Learned estimates of DFT results for real and hypothetical materials.

ML-r²SCAN shifted to the HSE06 gap gives barium calcium lanthanum oxide (Ba2Ca4La6O15) (space group Pbam) an estimated excess of the optical onset over the energy gap of 0.62 eV.
ML-r²SCAN+rVV10 shifted to the HSE06 gap predicts that Zn4Ge3Se10 (space group I-42d) has an estimated excess of the optical onset over the energy gap of 0.09 eV.
ML-r²SCAN shifted to the HSE06 gap predicts that strontium aluminum tin telluride (Sr3Al6Sn3Te7) (space group Pmc21) has an estimated excess of the optical onset over the energy gap of 0.37 eV.
ML-r²SCAN+rVV10 shifted to the HSE06 gap predicts that Mg2O3S (space group Pm) has an estimated excess of the optical onset over the energy gap of 0.30 eV.
ML-r²SCAN shifted to the HSE06 gap gives CuAcCaO3Cl (space group I4/mmm) an estimated excess of the optical onset over the energy gap of 0.69 eV.
ML-r²SCAN+U+rVV10 shifted to the HSE06 gap predicts that NiGeO2 (space group P21) has an estimated excess of the optical onset over the energy gap of 0.13 eV.
ML-r²SCAN+rVV10 shifted to the HSE06 gap gives bismuth niobium oxide (BiNb2O7) (space group P2) an estimated excess of the optical onset over the energy gap of 0.23 eV.
ML-r²SCAN+rVV10 shifted to the HSE06 gap gives RhIBr3 (space group C2/m) an estimated excess of the optical onset over the energy gap of 0.23 eV.
ML-r²SCAN shifted to the HSE06 gap predicts that ScFe3Cu2F16 (space group P21/c) has an estimated excess of the optical onset over the energy gap of 0.10 eV.
ML-r²SCAN+rVV10 shifted to the HSE06 gap predicts that cesium ruthenium chloride (Cs2RuCl6) (space group I4/mmm) has an estimated excess of the optical onset over the energy gap of 0.31 eV.
ML-r²SCAN+rVV10 shifted to the HSE06 gap gives silver copper indium telluride (AgCuIn2Te4) (space group I-4) an estimated excess of the optical onset over the energy gap of 0.05 eV.
ML-r²SCAN+rVV10 shifted to the HSE06 gap predicts that CuH3CSeO2 (space group I4mm) has an estimated excess of the optical onset over the energy gap of 0.34 eV.
ML-r²SCAN+rVV10 shifted to the HSE06 gap gives cesium palladium selenide (CsPdSe2) (space group C2/c) an estimated excess of the optical onset over the energy gap of 0.18 eV.
ML-r²SCAN shifted to the HSE06 gap predicts that melilite-type ZnSr2Si2O7 has an estimated excess of the optical onset over the energy gap of 0.60 eV.
ML-r²SCAN+U shifted to the HSE06 gap gives MnVSb2Br8 (space group P1) an estimated excess of the optical onset over the energy gap of 0.12 eV.
ML-r²SCAN shifted to the HSE06 gap predicts that Cd5SiO4Cl6 (space group C2/m) has an estimated excess of the optical onset over the energy gap of 0.58 eV.